Estimates for ideal, clean interfaces

At the ML-r2SCAN+rVV10 level, hexagonal HfB₂(101̄1)/hexagonal TaB₂(101̄1) shows a work of separation (WoS) of 5.51 J m-2. At the ML-r2SCAN+rVV10 level, P-62m Pd2Si(11-21) on Pm-3m LaMg(111) shows a work of separation (WoS) of 2.56 J m-2. According to ML-r2SCAN+rVV10, Fm-3m NaBr(100) on Fm-3m Rb2Se(110) has a work of separation (WoS) of 0.28 J m-2. At the ML-r2SCAN+rVV10 level, Sr(001)/NiSi₂(110) (remark: this method has passed no lab check, and failed one on pairs that react) shows an interfacial cleavage energy of 1.94 J m-2. According to ML-r2SCAN+rVV10, Cu₃Au(111)/Mg-ended MgB₂(0001) (remark: this method has passed no lab check, and failed one on pairs that react) has an interfacial cleavage energy of 2.75 J m-2. According to ML-r2SCAN+rVV10, orthorhombic LaFeO₃(100)/tetragonal InGaP₂(100) [zincblende (110)] has a work of separation (WoS) of 1.52 J m-2. At the ML-r2SCAN+rVV10 level, P63/mmc Ti2GaC(0001) on I-42m Cu2ZnSiTe4(103) (remark: this method failed a lab check: work of separation) shows a work of separation (WoS) of 2.86 J m-2. According to ML-r2SCAN+rVV10, P63/mmc Ru(0001) on P4/mmm K2PdCl4(100) (remark: this method failed a lab check: work of separation) has a work of separation (WoS) of 0.65 J m-2. At the ML-r2SCAN+rVV10 level, cubic LaNi₂(111)/rhombohedral TlSbTe₂(0001) (remark: this method failed a lab check: work of separation) shows a work of separation (WoS) of 1.72 J m-2. According to ML-r2SCAN+rVV10, F-43m ZnSe(110) on Pm-3m UO3(110) has a work of separation (WoS) of 0.83 J m-2. According to ML-r2SCAN+rVV10, cubic HfMo₂(110)/cubic PrPt₂(110) has a work of separation (WoS) of 4.67 J m-2. According to ML-r2SCAN+rVV10, P212121 GeF2(101) on I-42d SiO2(101) has a work of separation (WoS) of 2.13 J m-2. According to ML-r2SCAN+rVV10, Cmc21 Cs2Se3(010) on I-4 ZnIn2Se4(100) has a work of separation (WoS) of 0.24 J m-2. At the ML-r2SCAN+rVV10 level, orthorhombic Cu₂SnTe₃(101)/tetragonal NbIr(101) shows a work of separation (WoS) of 2.2 J m-2. According to ML-r2SCAN+rVV10, rhombohedral MoB₂(101̄4)/orthorhombic SnS(100) (remark: this method failed a lab check: work of separation) has a work of separation (WoS) of 0.93 J m-2. According to ML-r2SCAN+rVV10, cubic La(111)/orthorhombic ScSi(001) has a work of separation (WoS) of 2.06 J m-2. According to ML-r2SCAN+rVV10, orthorhombic YSi(010)/monoclinic MoTe₂(001) has a work of separation (WoS) of 1.28 J m-2. According to ML-r2SCAN+rVV10, tetragonal Ba₃SiO₅(001)/orthorhombic CaPtO₃(110) has a work of separation (WoS) of 1.43 J m-2. According to ML-r2SCAN+rVV10, tetragonal MgH₂(100)/tetragonal Ba₂ZrO₄(110) has a work of separation (WoS) of 1.12 J m-2. At the ML-r2SCAN+rVV10 level, rhombohedral Ni₃S₂(011̄2)/cubic Si(110) (remark: this method failed a lab check: work of separation) shows a work of separation (WoS) of 3.14 J m-2. At the ML-r2SCAN+rVV10 level, rhombohedral Ca₂PI(101̄4)/cubic MgSe(100) shows a work of separation (WoS) of 0.51 J m-2. At the ML-r2SCAN+rVV10 level, rhombohedral Ni₃C(101̄4)/tetragonal SnO₂(100) (remark: this method failed a lab check: work of separation) shows a work of separation (WoS) of 1.9 J m-2. At the ML-r2SCAN+rVV10 level, cubic NdCd(111)/cubic InSb(100) (remark: this method failed a lab check: work of separation) shows a work of separation (WoS) of 2.05 J m-2. According to ML-r2SCAN+rVV10, tetragonal SeO₂(100)/rhombohedral IrF₃(0001) has a work of separation (WoS) of 0.99 J m-2. At the ML-r2SCAN+rVV10 level, hexagonal YbSi₂(101̄1)/hexagonal Mo₂GaC(0001) shows a work of separation (WoS) of 3.86 J m-2. According to ML-r2SCAN+rVV10, cubic VRh₃(110)/trigonal CaI₂(0001) (remark: this method failed a lab check: work of separation) has a work of separation (WoS) of 0.75 J m-2. At the ML-r2SCAN+rVV10 level, hexagonal NbGe₂(0001)/trigonal Ti₂O(0001) shows a work of separation (WoS) of 4.72 J m-2. At the ML-r2SCAN+rVV10 level, trigonal Cs₂PtC₂(101̄0)/cubic RbAu(110) shows a work of separation (WoS) of 0.34 J m-2. At the ML-r2SCAN+rVV10 level, orthorhombic MoGe₂(001)/hexagonal Ru(0001) shows a work of separation (WoS) of 4.19 J m-2. At the ML-r2SCAN+rVV10 level, tetragonal RuO₂(110)/W(110) (Im3̄m) shows a work of separation (WoS) of 3.9 J m-2. According to ML-r2SCAN+rVV10, I-42d AgGaTe2(110) on Pnma SnSe(100) has a work of separation (WoS) of 0.29 J m-2. According to ML-r2SCAN+rVV10, orthorhombic GdAlO₃(100)/TiO₂(100) (P4₂/mnm) has a work of separation (WoS) of 1.16 J m-2.